Estimates, from a fitted model

Table. ML-estimated hardness [GPa].
Cr0.1Ni0.9: 1.75
orthorhombic GaBW (Cmcm, No. 63): 12.4
SiRh2: 8.2
Nb3Ta2: 1.05
P2S3: 0.53
Eu(InO2)3: 9.4
Mn2.66Rh4.25Al0.75B2: 7.8
LuPd3Al7: 8.7
Yb2Cd3Ge3O12: 8.1
La2MgSi2: 5.1
Cu1.23Pd0.77: 2.91
Ta0.4Nb0.6C: 16.3
BaPdP: 3.96
TiMnNbAlFeC5: 14.5
Zr3P2: 9.4
Zr2Co2Ge: 11.3